Surrogate-model predictions

{"compound": "I4/mcm Ta₂Si(112)/Cmcm TaB(001)", "method": "ML-r2SCAN+rVV10", "separation work [J/m2]": 5}
{"compound": "Fd3̄m YRh₂(110)/F4̄3m AlSb(110)", "method": "ML-r2SCAN+rVV10", "remark": "this method failed a lab check: work of separation", "separation work [J/m2]": 2.6}